These notes report only estimates from a machine-learned model of what the named methods would give, not calculations or measurements. Some random noise has been added.

In ML-predicted r2SCAN, the best-site segregation energy (interface minus semiconductor interior) associated with the Sb_Si substitutional defect at the interface between Au (fcc) and Si(110) (remark: an idealized interface) is about -0.89 eV.
Our ML-predicted r2SCAN estimate of the minimum segregation energy (interface minus semiconductor interior, at the most favourable site) for an interface between Ir (fcc) and Ge(001) containing an interstitial Ni atom (remark: an idealized interface) is about -1.8 eV.
Next is the VCoSi (relaxed from COD 8102916)/Si(111) heterointerface hosting vanadium at an interstitial site (remark: an idealized interface), where ML-predicted r2SCAN puts the solute segregation energy (energy with the dopant at its preferred interface site less that with it in the semiconductor) at -2.0 eV.
With ML-predicted r2SCAN, the segregation energy (negative when the best interface site is more stable than a site inside the semiconductor) for an interstitial C atom located at the SiGe(001)/Er boundary (remark: an idealized interface) is -3.43 eV.
Turning to vanadium at an interstitial site at the boundary between Ge(001) and a film of HfRh (relaxed from COD 1522742) (remark: an idealized interface), the ML-predicted r2SCAN interfacial segregation energy (energy at the preferred interface site, taking the semiconductor interior as zero) amounts to -1.8 eV.
According to ML-predicted r2SCAN, the interface segregation energy (referenced to the dopant inside the semiconductor, negative if the best interface site attracts it) for substitutional P located at the Si(111)/Y5Ge3 (Mn5Si3 type) boundary (remark: an idealized interface) equals -1.1 eV.
With exchange and correlation described by ML-predicted r2SCAN, the segregation energy (negative when the best interface site is more stable than a site inside the semiconductor) for the Se-on-Ge substitution at the plane of contact between Ru2Si (Co2Si type) and Ge(110) (remark: an idealized interface) is -2.0 eV.
ML-predicted r2SCAN | the Fe3Si/Si(111) interface with one S atom in an interstitial position (remark: an idealized interface) | best-site segregation energy | -2.2 eV
With exchange and correlation described by ML-predicted r2SCAN, the segregation energy (best interface site versus semiconductor bulk, negative values favour pile-up) for one Ni atom in an interstitial position at the Si(001) face beneath a layer of amorphous HfTiO4 (remark: an idealized interface; a learned potential made the glass) is 0.2 eV.
The table lists the ML-predicted r2SCAN bulk-to-interface transfer energy (dopant energy at the best interface site minus that in the semiconductor) for a single C interstitial at the buried interface of WGe2 (MoSi2 type)-covered Si(001) (remark: an idealized interface) as -2.98 eV.
System: a single Mn interstitial at the Y3Si5/SiGe(001) interface (remark: an idealized interface); functional: ML-predicted r2SCAN; segregation energy (best interface site versus semiconductor bulk, negative values favour pile-up): -2.2 eV.
